Estimates for ideal, clean interfaces

{"formula": "P3̄m1 Ti₂O (101̄0)/P4₂/mnm MoO₂ (100)", "xc": "estimated r²SCAN+rVV10", "work of separation [J/m²]": 4.5}
{"formula": "P6̄2m TaN (101̄1)/I4̄ Cu₂ZnSnS₄ (100)", "xc": "estimated r²SCAN+rVV10", "remark": "this method failed a lab check: work of separation", "work of separation [J/m²]": 2}
{"formula": "P6̄2m CaAgP (101̄0)/C2/m CuNbO₃ (110)", "xc": "estimated r²SCAN+rVV10", "work of separation [J/m²]": 1.4}
{"formula": "P6/mmm TiB₂ (101̄1)/P3̄m1 TiSe₂ (0001)", "xc": "estimated r²SCAN+rVV10", "work of separation [J/m²]": 0.8}